Surrogate-model predictions for known or invented materials (not first-principles results).

Task: estimate the ML-r²SCAN result for crystalline OsN on amorphous Al2O3 with 4.5 O/nm² between them (remark: a learned potential made the glass; this method failed a lab check).
Answer: effective work function 5.5 eV

Task: estimate the ML-r²SCAN result for La3Hf on amorphous SiO2 (remark: a learned potential made the glass; this method failed a lab check).
Answer: effective work function 3.1 eV

Task: estimate the ML-r²SCAN result for a film of Be₃Hf on amorphous Al₂O₃, interfacial oxygen 4.5 nm⁻² (remark: a learned potential made the glass; this method failed a lab check).
Answer: effective work function 3.7 eV

Q: What does ML-r²SCAN give for a film of CoSc on amorphous HfO₂ (remark: a learned potential made the glass; this method failed a lab check)?
A: The effective work function is 3.4 eV.